- FrTlAg2S2 (space group P-3m1): ML-r2SCAN+rVV10 hole mass 0.63 m_e